Compound & Space group & Theory & ħω_p [eV] \\
\hline
Ag1 Al6 Rh1 Ru2 & Cmm2 & ML-DFT (r2SCAN) & 3.77 \\
Sc3Mg2Ag & P4/mmm & ML-DFT (r2SCAN) & 3.60 \\
Ba1 Rh2 Sn2 Zn1 & I4mm & ML-DFT (r2SCAN) & 3.70 \\
Ba1 Ir2 La3 & C2/m & ML-r²SCAN+rVV10 & 2.27 \\